Estimated by a model fitted to DFT

P42/mnm V8N(100) on P4/mmm MnAl(001) by estimated r2SCAN+rVV10 → ideal work of separation (W_sep) 4.73 J m-2
cubic TiRu(110)/wolframite InNbO4(110) by estimated r2SCAN+rVV10 (remark: this method failed a lab check: work of separation) → ideal work of separation (W_sep) 2.68 J m-2
P63/mmc Co(0001) on Fm-3m Au(110) by estimated r2SCAN+rVV10 → ideal work of separation (W_sep) 2.82 J m-2
fcc Ag(111)/pyrochlore Bi2Ru2O7(110) by estimated r2SCAN+rVV10 → ideal work of separation (W_sep) 1.36 J m-2
cementite-type Cr3C(001)/rhombohedral CdCl2(0001) by estimated r2SCAN+rVV10 (remark: this method failed a lab check: work of separation) → ideal work of separation (W_sep) 0.94 J m-2
I4/mcm Pt3Ge(101) on P63/mmc Sc2O2S(0001) by estimated r2SCAN+rVV10 (remark: this method failed a lab check: work of separation) → ideal work of separation (W_sep) 0.85 J m-2
rhombohedral NaInS2(10-11)/hexagonal WSe2(0001) by estimated r2SCAN+rVV10 → ideal work of separation (W_sep) 0.28 J m-2
P4/nmm LaCuOS(001) on Pa-3 RuS2(100) by estimated r2SCAN+rVV10 → ideal work of separation (W_sep) 1.34 J m-2
fcc Cu(100)/cubic V3Ge(100) by estimated r2SCAN+rVV10 → ideal work of separation (W_sep) 3.3 J m-2
hexagonal Ru(0001)/cubic antiperovskite Ca3PN(100) by estimated r2SCAN+rVV10 (remark: this method failed a lab check: work of separation) → ideal work of separation (W_sep) 2.02 J m-2
hexagonal Ti2InN(0001)/orthorhombic Pd2B(110) by estimated r2SCAN+rVV10 → ideal work of separation (W_sep) 4.06 J m-2
trigonal Ag2F(01-11)/chalcopyrite AgAlTe2(101) by estimated r2SCAN+rVV10 (remark: this method failed a lab check: work of separation) → ideal work of separation (W_sep) 0.93 J m-2